ML estimates for real and hypothetical materials (not simulated directly)

Within ML-r²SCAN, quasi-harmonic to first order, Mg2O4Zr (C2/m, monoclinic) is found to have a mean linear thermal expansion coefficient at 300 K from r2SCAN of 7 ×10⁻⁶ K⁻¹.